Estimates from a network trained on simulations for known or invented materials:

Compound  Space group  Method  Remark  Predicted onset–gap separation (E_onset − E_gap) [eV]
Dy4B6O15  C2/c  ML-r²SCAN shifted to the HSE06 gap  4f levels left out  0.24
SrCa2ZnF8  P2/m  ML-r²SCAN shifted to the HSE06 gap+SOC  -  0.54
PrBi2S4Cl  P213  ML-r²SCAN shifted to the HSE06 gap  4f levels left out  0.14
Sr4Zn2Sn2Hg3Se11S2  P21  ML-r²SCAN+rVV10 shifted to the HSE06 gap  -  0.14
NaAs4O6At  P6/mmm  ML-r²SCAN+rVV10 shifted to the HSE06 gap  -  0.62
Bi2GaZrVO9  P1  ML-r²SCAN+rVV10 shifted to the HSE06 gap  -  0.24
NaGeSbO5  C2/c  ML-r²SCAN+U shifted to the HSE06 gap  -  0.60
CsAuS  Pmma  ML-r²SCAN+rVV10 shifted to the HSE06 gap  -  0.36
Ca2BRhO6  P21/c  ML-r²SCAN shifted to the HSE06 gap  -  0.07
LiAg2PO4  I-4  ML-r²SCAN shifted to the HSE06 gap  -  0.96
Cs5BrI4  I4/m  ML-r²SCAN+rVV10 shifted to the HSE06 gap  -  0.05
RbTlTiO3  Cmcm  ML-r²SCAN shifted to the HSE06 gap  -  0.22
Ba4AlAsI2  P2/m  ML-r²SCAN+rVV10 shifted to the HSE06 gap  -  0.17
Ca3ZnCoO6  R-3c  ML-r²SCAN+U shifted to the HSE06 gap  -  0.12
MgTaO3F  I-4  ML-r²SCAN shifted to the HSE06 gap  -  0.13
Nb2VO5  C2  ML-r²SCAN+U shifted to the HSE06 gap  -  0.14
Sr5ZrHg3Cl6F14  P-1  ML-r²SCAN shifted to the HSE06 gap  -  0.36
Mg2ZrSnO6  Fm-3m  ML-r²SCAN shifted to the HSE06 gap  -  0.36
Ni7Ti5O18  P1  ML-r²SCAN+U shifted to the HSE06 gap  -  0.10
MgTiO3  P21/m  ML-r²SCAN shifted to the HSE06 gap  -  0.11
Fr2LiAmBr6  Fm-3m  ML-r²SCAN+rVV10 shifted to the HSE06 gap  -  0.10
S12H6O2F4  C2  ML-r²SCAN+rVV10 shifted to the HSE06 gap  -  0.08
WO(Th2O5)(ThO3)  Cc  ML-r²SCAN+rVV10 shifted to the HSE06 gap  -  0.16
Ba2Y3F13  Fm-3c  ML-r²SCAN shifted to the HSE06 gap  -  0.29
FrLi2F3  I4/mmm  ML-r²SCAN shifted to the HSE06 gap+SOC  -  0.19
Sr2YNbO6  P21/c  ML-r²SCAN shifted to the HSE06 gap  -  0.21
Na2LiLuCl6  Fm-3m  ML-r²SCAN+rVV10 shifted to the HSE06 gap  -  0.20
Y2MoO7  Pm  ML-r²SCAN+rVV10 shifted to the HSE06 gap  -  0.17
SrH2  Pnma  ML-r²SCAN shifted to the HSE06 gap  -  0.41
Li3CePu2Br15  P-1  ML-r²SCAN+rVV10 shifted to the HSE06 gap  -  0.13
Sr4Ca2Fe6Te15  Pbam  ML-r²SCAN+U shifted to the HSE06 gap  -  0.24
Li3OBr  Pm-3m  ML-r²SCAN shifted to the HSE06 gap  -  0.10